Approximate values from a learned model for possibly hypothetical materials (not first-principles results).

ML-r2SCAN+rVV10 gives orthorhombic Sn2PdCs2 (110) [Cmcm] (from the bulk band edges) an ionization energy of 2.06 eV.
ML-r2SCAN+rVV10 predicts that rhombohedral IrRh3K4S8 (21-34) [R-3m] (from the bulk band edges) has an ionization energy of 4.11 eV.